Estimates, from a fitted model

Al$_{4}$Pt$_{3}$? ML-estimated highest optical phonon frequency is 360 cm⁻¹.

Ba$_{2}$ScVO$_{6}$? ML-estimated refractive index is 2.20.

Nd$_{7}$RuSe$_{8}$O$_{4}$? ML-estimated atomic volume is 21 Å³/atom.

Al$_{3}$Cd$_{6}$As$_{7}$? ML-estimated elastic constant C44 is 35.3 GPa.

Tl2Mn2S7 (Fd-3m)? ML-estimated energy gap is 1.74 eV.

K0.25TlBi7.25Pb3.5Se15? ML-estimated energy gap is 0.60 eV.

Ni1.47Rh0.53P? ML-estimated Debye temperature is 372 kelvin.

YSn? ML-estimated thermal conductivity is 25 W m⁻¹ K⁻¹.